Estimates, from a fitted model

For each compound: ML-estimated bulk modulus [GPa]; ML-estimated volume per atom [Å³]; ML-estimated linear thermal expansion coefficient [10⁻⁶/K]
CI3: 9.0 36.1 34.7
SrTi(GeO3)3: 103 13.48 3.5
Al2Fe3Ge3O12: 177 10.03 5.5
Sc2PTaO8: 190 11.22 4.8
Rb3P: 14.4 40.6 40.0
GdYGeRh2: 109 19.77 11.1
BiO: 72 17.99 16.5
Rb3Mo2O6: 57 17.10 20.8
Cs2NiPb2Cl8: 17.6 30.2 29.0
Zn2Ni2O7: 143 9.94 8.5
RePd2: 245 14.45 8.6
Hg2Os: 103 19.48 13.8
In0.4312Si0.1078Ta3Te4: 60 25.8 11.3
Mo0.98Nb0.02Rh3: 280 13.98 7.8
orthorhombic Ba2EuC2O6F3 (No. 60): 67 13.79 13.6
MgFeP: 100 13.96 13.5
cubic Sm0.06La0.94 (No. 225): 27.8 37.3 7.4
KSiPO5: 76 12.49 13.9
TaO5: 32.8 14.50 17.3
Si0.85Ge0.15C1.017B0.015: 212 10.58 2.7
YbZnO: 94 15.26 15.3
MnGa2W2S6Se2: 49.2 21.5 8.3
Rb3Li4Br7: 17.2 30.0 42.7
K2TaF6: 30.3 15.45 24.6
F7MgNaZn2: 73 11.74 13.8
TaNbZrTm: 97 21.8 7.6
Ca2PH3: 42.5 14.39 15.7
MgSb2: 34.5 30.4 7.3
Ca0.8245Sr0.1455Ti0.52Si1.5O5: 123 11.99 6.1
cubic Zn(CY)2 (No. 224): 107 16.97 9.6
In6Sb5: 47.6 32.2 9.1
Mn0.99Cs0.01F2: 86 13.25 11.9